Output of a DFT surrogate for materials that may not exist (not first-principles results)

- crystalline WTiC2/amorphous HfSiO4 interface: ML-r²SCAN (remark: a learned potential made the glass) work of separation with slabs frozen at the interface geometry 0.93 J m⁻²
- MoTi on amorphous ZrO2: ML-r²SCAN (remark: a learned potential made the glass) work of separation with slabs frozen at the interface geometry 3.88 J m⁻²
- largely disordered AuHf/amorphous HfO2 interface, with 4.5 interfacial O atoms per nm²: ML-r²SCAN (remark: a learned potential made the glass) work of separation with slabs frozen at the interface geometry 4.16 J m⁻²
- crystalline Rh3Ti/amorphous HfO2 interface: ML-r²SCAN (remark: a learned potential made the glass) work of separation with slabs frozen at the interface geometry 2.76 J m⁻²
- AgNb/amorphous HfO2 interface: ML-r²SCAN (remark: a learned potential made the glass) work of separation with slabs frozen at the interface geometry 0.83 J m⁻²
- GaPb/amorphous ZrO2 interface, with 7 interfacial O atoms per nm²: ML-r²SCAN (remark: a learned potential made the glass) work of separation with slabs frozen at the interface geometry 2.88 J m⁻²
- Ti/amorphous SiO2 interface: ML-r²SCAN (remark: a learned potential made the glass) work of separation with slabs frozen at the interface geometry 3.48 J m⁻²
- crystalline WGa/amorphous HfO2 interface: ML-r²SCAN (remark: a learned potential made the glass) work of separation with slabs frozen at the interface geometry 1.53 J m⁻²